Estimates for ideal, clean interfaces

ML-r²SCAN+rVV10 run on Fm-3m Pb(100) on I41/a CaWO4(001) (remark: this method failed a lab check: work of separation) finished: work of separation = 0.34 J/m²
ML-r²SCAN+rVV10 run on Sr (001) bonded to VC (110) (remark: this method has passed no lab check, and failed one on pairs that react) finished: work of separation = 2.46 J/m²
ML-r²SCAN+rVV10 run on P3112 V6C5(0001) on I4/mcm Nb5Si3(110) finished: work of separation = 5.25 J/m²
ML-r²SCAN+rVV10 run on orthorhombic Ag3PS4 (100) on a trigonal SiO2 (10-11) substrate finished: work of separation = 0.95 J/m²
ML-r²SCAN+rVV10 run on W (110) bonded to C49-structured TiSi2 (001) (remark: this method has passed no lab check, and failed one on pairs that react) finished: work of separation = 4.26 J/m²
ML-r²SCAN+rVV10 run on cubic LaPb3 (100) on a tetragonal CaMoO4 (101) substrate (remark: this method failed a lab check: work of separation) finished: work of separation = 0.95 J/m²
ML-r²SCAN+rVV10 run on rhombohedral MgPdF6 (0001) on a tetragonal ZnF2 (101) substrate finished: work of separation = 0.28 J/m²
ML-r²SCAN+rVV10 run on Fm-3m TiC(100) on P63/mmc LiO(0001) (remark: this method failed a lab check: work of separation) finished: work of separation = 1.08 J/m²
ML-r²SCAN+rVV10 run on R-3m SrCN2(01-12) on I41/a SrAu2O4(110) finished: work of separation = 1.28 J/m²
ML-r²SCAN+rVV10 run on P42/mnm MoO2(100) on Fm-3m Ir(100) finished: work of separation = 2.72 J/m²
ML-r²SCAN+rVV10 run on WC-type ZrTe (10-10) on an orthorhombic Sr2Ge (100) substrate (remark: this method failed a lab check: work of separation) finished: work of separation = 0.87 J/m²
ML-r²SCAN+rVV10 run on cubic CdS (110) on a hexagonal BaAgP (10-10) substrate finished: work of separation = 0.62 J/m²
ML-r²SCAN+rVV10 run on rock-salt HgPo (110) on a tetragonal CuAl2 (110) substrate finished: work of separation = 1.36 J/m²
ML-r²SCAN+rVV10 run on cubic ZrIr3 (110) on a cubic Ir (100) substrate finished: work of separation = 5.94 J/m²
ML-r²SCAN+rVV10 run on Hf (0001) bonded to Ti-terminated CaTiO3 (010) (remark: this method failed a lab check: a work of adhesion's change between two substrates) finished: work of separation = 2.83 J/m²
ML-r²SCAN+rVV10 run on Fm-3m LaH2(111) on Fm-3m VN(100) finished: work of separation = 1.7 J/m²